Surrogate-model predictions for known or invented materials.

[an ML model of a dielectric-dependent hybrid with spin–orbit coupling] PbTi₀.₂₅Zr₀.₇₅O₃/Sr₀.₅Pb₀.₅Hf₀.₇₅Sn₀.₂₅O₃ heterojunction, coherently strained to (001)-oriented Ba₀.₅Sr₀.₅HfO₃ (remark: this method failed a lab check): hole barrier from PbZr₀.₇₅Ti₀.₂₅O₃ into Sr₀.₅Pb₀.₅Hf₀.₇₅Sn₀.₂₅O₃ = 0.2 eV
[an ML model of a learned potential] melt-quenched amorphous Si₀.₆₆Ta₀.₂₄Al₀.₁O₁.₅₀₅N₀.₃₇₆: ρ = 3.8 g cm⁻³
[ML-HSE06 with spin–orbit coupling] Ge₀.₄₆₈₇₅Si₀.₅₃₁₂₅/In₀.₂₅Ga₀.₇₅As₀.₇₅P₀.₂₅ heterojunction, coherently strained to (001)-oriented GaAs (remark: this method failed a lab check): electron barrier from Si₀.₅₃₁₂₅Ge₀.₄₆₈₇₅ into In₀.₂₅Ga₀.₇₅As₀.₇₅P₀.₂₅ = 0.2 eV
[ML-r²SCAN] TiCo₄Ge₃ (P4/mmm): K_0 = 186 GPa
[ML-r²SCAN] CaZr2VN4 (P2/c): K_0 = 206 GPa
[ML-r2SCAN+rVV10 with HSE06 band edges] anti-ThCr2Si2-type Gd₂BiO₂(101) contact to tetragonal tin dioxide (100) (remark: this method failed a lab check; 4f levels left out): n-SBH = -0.5 eV
[ML-r2SCAN with HSE06 band edges] Ca₂SiS₄ (Pnma), antimony substitutional on sulfur, Δμ at the growth limit of lowest defect ΔH_f (remark: further charges may be stable): ΔH_f (E_F = E_VBM + E_g/2) = 2.2 eV
[ML-r²SCAN] C₅H₈IN₃ (P2₁/c), neutral nitrogen monovacancy, in the nitrogen-rich limit: E_form = 1.7 eV